BSCl (Pca21), (100) surface / ML-r2SCAN+rVV10 / surface energy γ 0.14 J/m^2